Surrogate-model predictions

* α-quartz SiO2 (P3221), vacancy of O next to interstitial K: ML-predicted HSE06 hybrid DFT association energy (V_O⁰ + K_i⁻ ⇌ (V_O-K_i)⁻, energy cost of separating the pair) 0.87 eV
* c-BAs, Be_B–Cr_i: ML-estimated HSE06 hybrid DFT association energy (neutral pair from neutral constituents, energy cost of separating the pair) 2.05 eV
* antiferrodistortive TiSrO3, Li_Sr–Na_Sr: ML-estimated HSE06 hybrid DFT association energy (Li_Sr⁰ + Na_Sr⁻ + h⁺ ⇌ (Li_Sr-Na_Sr)⁰, energy cost of separating the pair) 0.12 eV
* zinc-blende SiC, Al_C–Be_C: surrogate HSE06 hybrid DFT association energy (Al_C⁺ + Be_C⁻ ⇌ (Al_C-Be_C)⁰, energy cost of separating the pair) 1.8 eV
* c-In2O3, F_O–S_O: ML-estimated HSE06 hybrid DFT association energy (F_O⁺ + S_O⁴⁺ ⇌ (F_O-S_O)⁵⁺, energy cost of separating the pair) -1.01 eV
* CdTe (F-43m), Br migration by the interstitial mechanism, zinc-blende, charge +1: surrogate HSE06 hybrid DFT migration barrier 0.68 eV
* beta-Ga2O3, In_Ga–Nb_Ga: ML-HSE06 hybrid DFT association energy (Fermi level in the middle of the gap, energy cost of separating the pair) 0.05 eV
* sinoite (Si2N2O), Be_Si–S_N: ML-predicted HSE06 hybrid DFT association energy (neutral pair from neutral constituents, energy cost of separating the pair) 6.37 eV
* Y2O3 (Ia-3, cubic), P_i migration, bixbyite, charge state -1: ML-predicted r2SCAN meta-GGA migration barrier 1.39 eV
* WS2 (P63/mmc, hexagonal), As_i migration, bulk 2H, charge state -1: surrogate r2SCAN meta-GGA migration barrier 1.01 eV
* SiGe (F-43m, cubic), Al_i migration, ordered zinc-blende, charge state -1: surrogate HSE06 hybrid DFT migration barrier 1.18 eV
* h-BN (No. 194), complex of a nitrogen-on-boron antisite defect and zinc on the boron site: ML-HSE06 hybrid DFT association energy (neutral pair from neutral constituents, energy cost of separating the pair) 2.41 eV